Estimated by a model fitted to DFT

1. diamond cubic Si, complex formed by vanadium at an interstitial site and vanadium at an interstitial site: ML-HSE06 hybrid DFT E_bind (vanadium(i)[1+] + vanadium(i)[1+] → (vanadium(i)-vanadium(i))[2+], isolated defects minus complex) 0.7 eV
2. α-quartz SiO2, P_Si-N_i complex: ML-predicted HSE06 charge-conserving binding energy for P_Si(+1) + N_i(0) → P_Si–N_i(+1) 0.25 eV
3. wurtzite GaN, C on Ga's site next to Si on N's site: ML-estimated HSE06 binding energy evaluated at mid-gap 2.47 eV
4. alpha-quartz GeO2 (space group P3121), As on O's site next to interstitial Cu: ML-estimated HSE06 binding energy (positive if they attract) (As_O(+1) + Cu_i(+1) → As_O–Cu_i(+2)) 0.05 eV
5. monoclinic HfO2, arsenic in place of one oxygen atom next to a chromium interstitial: surrogate HSE06 energy released by the reaction As_O(+2) + Cr_i(+3) → As_O–Cr_i(+5) -0.26 eV
6. 4H-SiC, Ge on Si's site next to Sc on C's site: ML-estimated HSE06 binding energy of the pair in charge state -1 0.04 eV
7. HfZrO4 (space group Pc), F on the O site paired with a Ga atom occupying a Zr site, an ordered alloy: estimated HSE06 binding energy (positive if they attract) (F_O(-1) + Ga_Zr(-1) → F_O–Ga_Zr(-2)) 1.03 eV
8. h-BN (space group P63/mmc), As on B's site next to Mg on B's site: surrogate HSE06 stabilization energy of the pair in As_B(0) + Mg_B(-1) → As_B–Mg_B(-1) 0.57 eV